Throughout this document, values are a machine-learned model's estimates of what the named functional would produce, not calculations or measurements. Some random noise has been added.

The surrogate DFT-r2SCAN number for the film-substrate work of separation (including relaxation, with the impurity remaining on the surface where it is more stable) of Ti (0001) on TiB (210) with H impurities at 2.6e14 cm⁻² trapped beneath the film (remark: not checked against measurements) is about 3.80 J/m2.
The surrogate DFT-HSE06 number for the complex binding energy for neutral defects (energy released on pairing) of a Hᵢ-Cᵢ pair in quartz-type germanium oxide is 3.19 eV.
In the surrogate DFT-r2SCAN description of the VSi2/Ge (111) heterointerface hosting an interstitial F atom (remark: an idealized interface), the segregation energy (negative when the best interface site is more stable than a site inside the semiconductor) is about -1.0 eV.
The surrogate DFT-r2SCAN result for the relaxed work of separation (cost per unit area of detaching the film, with the impurity on the more favourable face) of the NiAl (110)-on-Ta-ended Ta2B (001) interface carrying an amount of Cl equivalent to 0.17 ML (remark: not checked against measurements) is 0.99 J/m2.
The value we adopt for the surrogate DFT-HSE06 binding energy of the complex (> 0 is attractive) for neutral defects of interstitial S adjacent to a substitutional Li atom (Sᵢ–Li_Si) in Si is 3.2 eV.
Our surrogate DFT-HSE06 estimate of the pairing energy for neutral defects (positive means attraction) for a vacancy of As next to interstitial Sc in cubic BAs (F-43m) is 4.5 eV.
Surrogate DFT-r2SCAN predicts the best-site segregation energy for Al at an interstitial site in the interfacial region of Nb (bcc)/Si (110) (remark: an idealized interface) to be -2.30 eV.
